{"compound": "Fm-3m ZrN(100) on Fm-3m RbBr(100)", "method": "ML-r2SCAN+rVV10", "remark": "this method failed a lab check", "work of separation [J m-2]": 0.36}
{"compound": "BiTaO4 (010) [Pnna] with a LaH2 (110) [Fm-3m] overlayer", "method": "ML-r2SCAN+rVV10", "remark": "this method failed a lab check", "work of separation [J m-2]": 2.07}
{"compound": "InAs (110) [F-43m] with a MgSe2 (100) [Pa-3] overlayer", "method": "ML-r2SCAN+rVV10", "remark": "this method failed a lab check", "work of separation [J m-2]": 0.54}
{"compound": "Hf3Te2 (001) [I4/mmm] with a MoO2 (100) [P4_2/mnm] overlayer", "method": "ML-r2SCAN+rVV10", "remark": "this method failed a lab check", "work of separation [J m-2]": 0.40}
{"compound": "P4/mmm TaRu(101) on I41/amd ZrSiO4(100)", "method": "ML-r2SCAN+rVV10", "remark": "this method failed a lab check", "work of separation [J m-2]": 1.83}
{"compound": "TbZn (111) [Pm-3m] with a TiAl3 (112) [I4/mmm] overlayer, coincidence cell 2", "method": "ML-r2SCAN+rVV10", "remark": "this method failed a lab check", "work of separation [J m-2]": 2.49}
{"compound": "LiRhO2 (10-14) [R-3m] with a HfW2 (110) [Fd-3m] overlayer", "method": "ML-r2SCAN+rVV10", "remark": "this method failed a lab check", "work of separation [J m-2]": 4.57}
{"compound": "InSe (0001) [R3m] with an AuI (001) [P4_2/ncm] overlayer", "method": "ML-r2SCAN+rVV10", "remark": "this method failed a lab check", "work of separation [J m-2]": 0.19}